Estimates, from a fitted model

For each compound: ML-estimated bulk modulus [GPa]; ML-estimated Hill shear modulus [gigapascals]
GdNbSb3 | 80, 39.6
Fm-3m Co0.23Ni0.77 | 190, 86
orthorhombic V5Si4 (Pnma) | 180, 116
EuBi | 41, 19.5
gallium(III) hydride | 9, 7.9
H5O7 | 11, 7.1
K24Si136 | 80, 51
W0.99Ti0.01S2 | 57, 41.8
Fe7B3 | 220, 110
PrAlTe3 | 40, 19.1
cubic Mn3Sb4(OF)6 (I-43m) | 66, 25.1
Sb2TeI | 32, 12.8
dicalcium iron hexahydride | 62, 47.8
H2V2CoO7 | 68, 32.1
Tl2MnV2O6F2 | 45, 19.3
Sb3Ba | 31, 18.5
Sb2SeCl2O11 | 25, 14.4
GaS2 | 30, 19.4
Gd2MnBO6 | 160, 65
NiB4 | 230, 147
BiCoPr | 74, 32.4
ScCuSn0.4Ge0.6 | 100, 63
Au0.55Pd0.45Te2 | 50, 22.8
cubic BaRu3 (Pm-3m) | 100, 31.3
As2CuLa | 90, 38.7
NbSbRu0.3Ir0.7 | 170, 57
SrBr2O6 | 32, 16.2
CdBiSeO | 65, 23.9
ScSn3 | 61, 18.0
CdNi3O4 | 170, 65
ScGa12 | 67, 32.5
Cs2CaH4 | 15, 10.7